Formula	Theory	Remark	Ideal work of separation with unrelaxed surfaces [J/m2]
crystalline AgTi on amorphous HfO2	ML-DFT (r2SCAN)	a learned potential made the glass	2.84
crystalline Zn3WC4 on top of ZrO2, interfacial oxygen 2 nm⁻²	ML-DFT (r2SCAN)	a learned potential made the glass	2.98